gold (100)/1L-WSe2 by ML-r2SCAN+rVV10 with HSE06 band edges (remark: this method failed a lab check) → electron barrier 0.93 eV
molybdenum (110)/1L-WSe2 by ML-r2SCAN+rVV10 with HSE06 band edges (remark: this method failed a lab check) → electron barrier 0.74 eV
PdBi2/1L-MoS2 by ML-r2SCAN+rVV10 with HSE06 band edges (remark: this method failed a lab check) → electron barrier 0.24 eV
Cu3Au (111)/1L-MoS2 by ML-r2SCAN+rVV10 with HSE06 band edges (remark: this method failed a lab check) → electron barrier 0.50 eV
niobium (110)/1L-Bi2Se3 by ML-r2SCAN+rVV10 with HSE06 band edges (remark: this method failed a lab check) → electron barrier -0.42 eV
rhodium (100)/1L-ZrNCl by ML-r2SCAN+rVV10 with HSE06 band edges (remark: this method failed a lab check) → electron barrier 0.16 eV
monolayer BiOBr on TaC(100) by ML-r2SCAN+rVV10 with HSE06 band edges (remark: this method failed a lab check) → electron barrier -0.59 eV
rhodium (111)/1L-GeS by ML-r2SCAN+rVV10 with HSE06 band edges (remark: this method failed a lab check) → electron barrier 0.89 eV
monolayer BiOI on graphite by ML-r2SCAN+rVV10 with HSE06 band edges (remark: this method failed a lab check) → electron barrier -0.15 eV
monolayer ZrS2 on Sb(0001) by ML-r2SCAN+rVV10 with HSE06 band edges (remark: this method failed a lab check) → electron barrier 0.25 eV
palladium (111)/1L-GeS by ML-r2SCAN+rVV10 with HSE06 band edges (remark: this method failed a lab check) → electron barrier 1.07 eV
rhodium ditelluride/1L-PbI2 by ML-r2SCAN+rVV10 with HSE06 band edges (remark: this method failed a lab check) → electron barrier 0.78 eV
Cu3Au (111)/1L-arsenene by ML-r2SCAN+rVV10 with HSE06 band edges (remark: this method failed a lab check) → electron barrier 0.66 eV
monolayer PtSe2 on CuZn(110) by ML-r2SCAN+rVV10 with HSE06 band edges (remark: this method failed a lab check) → electron barrier 0.89 eV
vanadium nitride (100)/1L-WSSe (Se side down) by ML-r2SCAN+rVV10 with HSE06 band edges (remark: this method failed a lab check) → electron barrier 0.57 eV
dicalcium nitride/1L-MoSSe (S side down) by ML-r2SCAN+rVV10 with HSE06 band edges (remark: this method failed a lab check) → electron barrier 0.42 eV